# Properties predicted by machine learning for possibly hypothetical materials (not simulated directly)

1. amorphous Hf49Al28Zr19P4 oxynitride with 21% N: ML-r²SCAN+rVV10 (remark: a learned potential made the glass) density 7.14 g/cm³
2. glassy 44.8BaO-40.2GeO2-14.9Ta2O5 (mol%): ML-r²SCAN+rVV10 (remark: a learned potential made the glass) formation energy -2.73 eV/atom
3. TiN/Si(111) Schottky junction, with segregated Pd: ML-r2SCAN interface energy 1.27 J/m²
4. glassy 53MgO-47TeO2 (mol%): ML-r²SCAN with HSE06's shift (remark: a learned potential made the glass; this method failed a lab check) predicted Tauc gap 3.88 eV
5. Mo3Cr on amorphous HfO2: ML-r2SCAN (remark: a learned potential made the glass) unrelaxed work of separation 2.76 J/m²
6. Ca (Im-3m), dilute Pt solute: ML-r2SCAN heat of solution from its element -1.45 eV
7. rhombohedral AlPt3Sc2 (0001) surface (R-3m, rhombohedral): ML-BEEF-vdW, on RPBE's structures adsorption energy of H by BEEF-vdW -0.31 eV
8. interface of AgTaO3 with YLuO3, strained to LaScO3 (001): an ML model of a dielectric-dependent hybrid + SOC (remark: this method failed a lab check) electron barrier from the first layer into the second 3.00 eV
9. trigonal BiGd3MnO14Ti3 (P31c, trigonal): ML-r²SCAN, quasi-harmonic to first order mean linear thermal expansion at 300 K by r2SCAN 8.6 10⁻⁶/K
10. a-HfO2–largely disordered Pb3Ir interface, interfacial oxygen 2 nm⁻²: ML-r2SCAN (remark: a learned potential made the glass) unrelaxed work of separation 1.22 J/m²
11. CuCrTe4 (P2/m): ML-HSE06 predicted band gap 0.00 eV
12. cubic PbTe(110) grown on SiC(110) (F-43m): ML-r²SCAN+rVV10 with HSE06 band edges valence offset (film less substrate) 1.04 eV
13. BN (F-43m), S on N's site: ML-HSE06 (remark: further charges may be stable) transition level above valence band (+1/0) 5.49 eV
14. hexagonal ordered Sr1.5Ca1.5BAsO3 (P63/mmc, hexagonal), O-on-As antisite, defect formation energy minimized over growth conditions: ML-r²SCAN with HSE06 band edges (remark: further charges may be stable) formation energy with Fermi level in mid gap 2.01 eV
15. I4/mmm Bi2O2Se(103) on P-3m1 TiS2(0001), fit 2: ML-r²SCAN+rVV10 with HSE06 band edges valence offset (film less substrate) -0.05 eV
16. tetragonal HfMnNZr2 (P4/mmm, tetragonal): ML-r2SCAN plasma frequency 3.46 eV
17. triclinic AuBe2FeGa2PdSr (P-1, triclinic): ML-r2SCAN formation energy -0.36 eV/atom
18. tetragonal BaMg3Te4 (P4/mmm, tetragonal): ML-r²SCAN+rVV10 bulk modulus 38.5 GPa
19. cubic Co (Fm-3m, cubic), Bi in dilute solid solution: ML-r2SCAN heat of solution from its element 2.52 eV
20. orthorhombic B2Co3Pd (010) surface (Pma2, orthorhombic): ML-r2SCAN work function 4.71 eV
21. interface between a-La0.6Hf0.4O1.7 and Si: ML-r²SCAN with hybrid band edges (remark: a learned potential made the glass; this method failed a lab check) electron barrier 1.82 eV
22. orthorhombic Ba2FeO3 (110) surface (Immm, orthorhombic), from the bulk band edges: ML-r2SCAN ionization energy 3.07 eV
23. interface of PbHf0.25Ti0.75O3 with AgTaO3, strained to AgTaO3 (001): an ML model of a dielectric-dependent hybrid + SOC (remark: this method failed a lab check) electron barrier from the first layer into the second 0.37 eV
24. trigonal O6SSc2 (11-21) surface (P321, trigonal): ML-r2SCAN surface energy 0.96 J/m2
25. interface of Ga0.6875Al0.3125As0.875Sb0.125 with In0.25Al0.75As0.75Sb0.25, strained to GaSb (110): ML-HSE06 + SOC (remark: this method failed a lab check) electron barrier from the first layer into the second 0.56 eV
26. rhombohedral BrCaSTl (R3m, rhombohedral): ML-HSE06 predicted band gap 3.27 eV
27. triclinic Bi4CF22NO2 (-121) surface (P1, triclinic), from the bulk band edges: ML-HSE06 ionization energy 10.53 eV
28. amorphous Mo86B11W3: ML-r2SCAN (remark: a learned potential made the glass) density 9.87 g/cm³
29. monoclinic ordered CuScSe0.5Te1.5 (C2, monoclinic): ML-HSE06 predicted band gap 1.48 eV
30. orthorhombic BaZn2 (110) surface (Cmcm, orthorhombic): ML-r2SCAN work function 2.18 eV
31. tetragonal Al2B2Cu (P4/mbm, tetragonal), neutral B vacancy, boron-rich environment: ML-r2SCAN formation energy 0.61 eV
32. monoclinic BaMg3O12Sn4 (Pm, monoclinic): ML-r2SCAN hole mass 4.2 m_e